Formula; Space group; Theory; Result
Zn(NH3)2(NH2)I; P21/c; ML-r²SCAN+rVV10 shifted to the HSE06 gap; direct optical absorption onset E_onset at 10 μm⁻¹ 5.65 eV
Ti2Mn3O10; Cmm2; ML-r2SCAN; frequency of the highest phonon mode 830 cm⁻¹
AgMgMo₂Ni₃O₁₄; #13; ML-r²SCAN+U; vibrational free energy at 100 K 69.8 meV per atom
Al₆Hf₆Mn; #166; ML-r2SCAN; Pugh ratio (K/G) 1.37
Al₃Tb₅; #193; ML-r2SCAN; absorptive part of the interband relative permittivity at 1.25 eV 26.1
Ac₃AgBr₃H₂O₂; #14; ML-r²SCAN+rVV10 shifted to the HSE06 gap; 589 nm absorption coefficient due to k-conserving transitions 0.4 per μm
Ag₃Mg₂NaNi₂; #119; ML-r2SCAN; absorptive part of the interband relative permittivity at 1 eV 23.9
Ca2MgAs2; Cmc21; ML-r²SCAN+rVV10 and r²SCAN; maximum piezoelectric strain constant in shear 21.4 pC/N